ThFe3Si2 in P6/mmm, (21-31) surface; ML-r2SCAN; surface energy γ: 1.87 J m-2
Cd0.125Mg0.875Se0.875Te0.125–ZnS0.1875Te0.8125 heterointerface on InP(110); ML-HSE06 with spin–orbit coupling (remark: this method failed a lab check); ΔEv (first layer relative to the second layer): -1.16 eV
Cu2WTe4 in P-42c; ML-r2SCAN; ε_inf: 9.8
Si0.0625Ge0.9375–Zn0.25Cd0.75S heterointerface on GaAs(001); ML-HSE06 with spin–orbit coupling (remark: this method failed a lab check); ΔEv (first layer relative to the second layer): 1.92 eV